Estimates, from a fitted model

Columns: ML-estimated Debye temperature [K]; ML-estimated thermal conductivity [W/mK]; ML-estimated bulk modulus [gigapascals]
TiO$_{1.99}$Se$_{0.01}$ is 759 7.2 208
CeB$_2$Os is 345 6.9 195
F$_4$Pd$_7$As$_6$ is 208 11 90
In2Hg3Ge3O12 (space group Ia-3d) is 320 2.9 131
PrZn$_2$Rh$_4$ is 302 19 148
NbFe1.2177Mg0.0123Te3 is 192 1.7 38.3
TiFe$_2$Cu$_3$ is 366 20 147
Mg$_4$Ag$_7$P$_6$ is 260 2.2 71